Estimates from a network trained on simulations for materials that may not exist (not simulated directly):

[ML-r²SCAN+rVV10] melt-quenched amorphous TiO2-Ta2O5-Al2O3-ZrO2 (18.4 mol% Ta2O5, 18.4 mol% ZrO2 and 13.2 mol% Al2O3, balance TiO2) (remark: a learned potential made the glass): Young's modulus = 117 GPa
[ML-r²SCAN+rVV10] NiSnSb in Pmn21, neutral Vac_{Sn} defect, Sn-rich: formation energy = 1.66 eV
[ML-r²SCAN+rVV10] body-centered cubic W (110)/Ti3InN (100) junction (remark: this method failed a lab check): W_sep = 4.40 J/m2
[ML-r²SCAN+U and HSE06] Ba3Fe2Ge4O14 in C2: static k value = 11.8
[ML-DFT-HSE06] (110) MgHgCd2S4 surface in I-42m, from the bulk band edges: VBM depth below vacuum = 6.79 eV
[ML-DFT-r2SCAN] Rh4Au4Ti in I4/mmm: bulk modulus = 199 GPa
[ML-r²SCAN+U] K8Mg3UNi3F24 in Imma: effective mass of a hole (m*_h) = 42 m₀
[ML-r²SCAN+U] Rb2Zn14Cr8W7O46 in P3m1: average electron effective mass = 3.9 m₀